Estimates for ideal, clean interfaces

With estimated r2SCAN+rVV10, we obtain for P-421m BaSe3(100) on Fm-3m SrS(100) a work of separation per unit area of 0.39 J m-2.